tetragonal Pt4Sb4Ti2Zr (space group I-42m); ML-r²SCAN; formation enthalpy: -0.9 eV/atom